These calculated values have been blurred a little, so none is exact

At the approximate HSE06 level, the nearest-neighbour configuration of one N atom in place of a host P atom and substitutional Mg on the In site in zinc-blende InP shows a pair binding energy for a Fermi level at mid-gap of 0.37 eV.